Estimates only: a machine-learned model predicted what each named method would give, and no value below is a calculation or measurement. Some random noise has been added.

Question: For the interface between Ir(111) and K2NiF4-type Sr2TiO4(001) containing 8.7 atoms/nm² of S (remark: not checked against measurements), what is the relaxed work of separation in estimated r2SCAN? Answer: 0.5 J/m².
With estimated HSE06, the total cluster binding energy for a cluster of one Mg and one Be substituted next to a vacancy in Ge (remark: all defects neutral) is about 2.4 eV.
With the estimated HSE06 functional, the neutral-state binding energy for a complex of the Ti interstitial and one Br atom in place of a host N atom at nearest-neighbour separation in wurtzite AlN works out to -1.04 eV.
For an interface between Y3Ge5 and Si(111) containing a single W interstitial (remark: an idealized interface), the estimated r2SCAN interfacial segregation energy is -0.69 eV.
The table lists the estimated HSE06 neutral complex binding energy for the nearest-neighbour configuration of Mn substituting for Si and the Pd interstitial in SiGe as 1.6 eV.
The short answer is that the estimated r2SCAN interfacial work of separation (both surfaces relaxed, impurity retained by the one that binds it more strongly) for Au(111) in contact with TiO2-ended cubic perovskite-type SrTiO3(001) across an interface containing F at 3/4 monolayer coverage (remark: not checked against measurements) is 1.3 J/m².
According to estimated r2SCAN, the segregation energy per atom (most stable interface position minus a position inside the semiconductor) for Nb at an interstitial site in the interfacial region of amorphous Y2O3/Si(001) (remark: an idealized interface; a learned potential made the glass) equals -0.11 eV.
We consider substitutional Nb on the Ge site with Mg substituting for Si as its nearest neighbour in SiGe, ordered as zinc blende (the real alloy is random), for which the estimated HSE06 pair binding energy (neutral charge states, negative if unbound) is 1.86 eV.
This section concerns Br at a site normally held by O immediately neighbouring an extra Cu atom between lattice sites in bixbyite In2O3, whose association energy (energy released on pairing, with all species neutral) in estimated HSE06 is about -0.6 eV.
Our estimated r2SCAN estimate of the segregation energy per atom (most stable interface position minus a position inside the semiconductor) for the Ti interstitial at the SiGe3(001) face beneath a layer of amorphous Ta0.8Zr0.2O2.4 (remark: an idealized interface; a learned potential made the glass) is -2.9 eV.
Estimated HSE06 neutral-pair binding energy (positive when the pair is more stable than its separate neutral parts) for the nearest-neighbour configuration of substitutional Y on the Zn site and interstitial Cr in ZnTe (F-43m): about 1.0 eV.
With exchange and correlation described by estimated r2SCAN, the relaxed adhesion energy (work per area to split the interface, minimized over which surface keeps the impurity) for B-ended ZrB2(0001) (aluminium diboride structure) coated with RuAl(110), with C at a dose of 3.1e14 cm^-2 at the boundary (remark: not checked against measurements) is 3.3 J/m².
Checked the estimated r2SCAN+rVV10 separation energy per unit area (after relaxation, impurity kept on the side that minimizes the energy) for CuAu(101)/Ti-ended TiB2(0001) (aluminium diboride structure) with Cr impurities at 5.3e14 cm⁻² between film and substrate (remark: this method has passed no lab check, and failed one on pairs that react) and got 3.7 J/m2.
Within the estimated HSE06 approximation, the pair binding energy (energy of the isolated neutral defects minus that of the neutral pair) for Bi occupying one O site with interstitial Zr as its nearest neighbour in Y2O3 (Ia-3) takes the value 3.50 eV.
